Estimates for ideal, clean interfaces

YbIn(110) (Pm$\bar{3}$m) grown on KLuS$_2$(10$\bar{1}$1) (R$\bar{3}$m)
functional: estimated r2SCAN+rVV10
remark: this method failed a lab check: work of separation
work of separation: 0.6 J/m2

Pb(110) (Fm$\bar{3}$m) grown on Cr(110) (Im$\bar{3}$m)
functional: estimated r2SCAN+rVV10
work of separation: 2 J/m2

V(110)/SrMoO$_4$(112) interface
functional: estimated r2SCAN+rVV10
remark: this method failed a lab check: a work of adhesion's change between two substrates
work of separation: 2.2 J/m2

PtTe$_2$(0001) (P$\bar{3}$m1) grown on W(110) (Im$\bar{3}$m)
functional: estimated r2SCAN+rVV10
work of separation: 2.1 J/m2

Fm-3m KBr(100) on Cc Cu2GeSe3(010)
functional: estimated r2SCAN+rVV10
work of separation: 0.2 J/m2

Zr(0001)/LaOBr(001) interface
functional: estimated r2SCAN+rVV10
remark: this method failed a lab check: a work of adhesion's change between two substrates
work of separation: 0.8 J/m2

CuZn(110)/MoO$_3$(100) interface
functional: estimated r2SCAN+rVV10
remark: this method failed a lab check: a work of adhesion's change between two substrates
work of separation: 0.8 J/m2

ScB$_2$(0001) (P6/mmm) grown on MnPt(101) (P4/mmm)
functional: estimated r2SCAN+rVV10
work of separation: 4.6 J/m2